compound	symmetry	method	remark	result
Ni12ZnB5	#71	ML-r2SCAN	-	maximum local moment m_max 0.22 μ_B
amorphous In48Sn34Ga18 oxide	-	ML-r²SCAN+rVV10	a learned potential made the glass	average bond length 2.09 Å